Estimates, from a fitted model

Columns: ML-estimated Debye temperature θ_D [K]; ML-estimated melting point [K]; ML-estimated Vickers hardness [HV]
Ba₂CrP₂Br₄: 180, 1100, 177
CsBaI3: 110, 930, 37.2
Al₁.₀₁Pd₀.₃₇₁₂Pt₀.₁₂₃₇Ni₀.₄₉₅: 390, 1700, 446
CsInPd₂: 140, 1100, 199
Rh₀.₇₂Ru₀.₂₈ (#225): 500, 2100, 163
Ba₅As₃S: 190, 1600, 208
Sr₃CuKO₆ (#167): 380, 1600, 615
CeCuGd3: 160, 1000, 114
YCo₄Al₈: 560, 1600, 1034
LiIn4Rh: 230, 950, 265
W0.08Nb2.92Ga: 290, 2000, 796
AlPNi₂: 410, 1300, 529
SrAgCo₄: 280, 1300, 375
LaSr₀.₂Ba₀.₈NiO₄: 360, 1800, 710
RbCd₂: 120, 570, 90
Ti₀.₉₅Ta₀.₀₅: 360, 1700, 232
hafnium monoxide: 420, 2900, 1657
Yb₃AlGe₃: 240, 1400, 444
Y₂SrS₄: 320, 1900, 316
RbMnI₃Cl₆: 120, 450, 77
Mo5SbGa2: 380, 1800, 811
Lu₀.₈Li₀.₂CoSi: 360, 1700, 960
LaMg₃CePt₃: 210, 1500, 415
NiGe₃Ru: 330, 1200, 591
ScTiAl: 450, 1600, 418
SrGe₃Au: 260, 1100, 300
NdPdO2 (R-3m): 310, 2000, 602
PrGeAu: 240, 1600, 288
Nd5Co2B6: 350, 1600, 815
BaSm2Se4: 220, 1800, 247
Te₀.₉₆Co₀.₀₄: 160, 680, 77
SrAu₂H₂: 200, 1000, 206